# Output of a DFT surrogate for real and hypothetical materials (not calculations)

Calculations on SrSbTePd2 (#139) with ML-r²SCAN yield a dielectric loss factor ε″ at 633 nm wavelength of 8.

Calculations on Hf2CuPb (#99) with ML-r²SCAN yield a dielectric loss factor ε″ at 633 nm wavelength of 21.

Calculations on Zn3CuGe2Mo3 (#225) with ML-r²SCAN yield a dielectric loss factor ε″ at 633 nm wavelength of 22.

Calculations on TaVSn (#107) with ML-r²SCAN yield a dielectric loss factor ε″ at 633 nm wavelength of 26.

Calculations on ordered In0.5Ga0.5Sn (#123) with ML-r²SCAN yield a dielectric loss factor ε″ at 633 nm wavelength of 25.

Calculations on SrLaZn6 (#38) with ML-r²SCAN yield a dielectric loss factor ε″ at 633 nm wavelength of 19.

Calculations on Sr2MgIn3 (#8) with ML-r²SCAN yield a dielectric loss factor ε″ at 633 nm wavelength of 29.

Calculations on NbFeNiAl (#216) with ML-r²SCAN yield a dielectric loss factor ε″ at 633 nm wavelength of 27.

With ML-r²SCAN, we obtain for SrLaScGa (#99) a dielectric loss factor ε″ at 633 nm wavelength of 17.

With ML-r²SCAN, we obtain for Sc2Ca2Au3 (I213) a dielectric loss factor ε″ at 633 nm wavelength of 13.

With ML-r²SCAN, we obtain for ZnLaAgAu (#216) a dielectric loss factor ε″ at 633 nm wavelength of 11.

Calculations on HgMgAg2Zn2 (#164) with ML-r²SCAN yield a dielectric loss factor ε″ at 633 nm wavelength of 21.

Calculations on Sc5Ir2 (#15) with ML-r²SCAN yield a dielectric loss factor ε″ at 633 nm wavelength of 17.

Calculations on NbRhPdGa (I-4m2) with ML-r²SCAN yield a dielectric loss factor ε″ at 633 nm wavelength of 25.

With ML-r²SCAN, we obtain for Pd3Bi2Te2 (#199) a dielectric loss factor ε″ at 633 nm wavelength of 21.

Calculations on TiSc4Au4 (I4/mmm) with ML-r²SCAN yield a dielectric loss factor ε″ at 633 nm wavelength of 18.